Estimated by a model fitted to DFT

Ibam V6Si5(010) on R-3m LiPb(10-11) by ML-r2SCAN+rVV10 → work of separation 1.8 J/m2
Pbcn V2C(110) on P42/mnm MoO2(100) by ML-r2SCAN+rVV10 → work of separation 4 J/m2
film of Nb3Ge(110) on VH2(111) by ML-r2SCAN+rVV10 → work of separation 3.3 J/m2
film of ZrGeO4(001) on SrZrN2(10-14) by ML-r2SCAN+rVV10 → work of separation 1.9 J/m2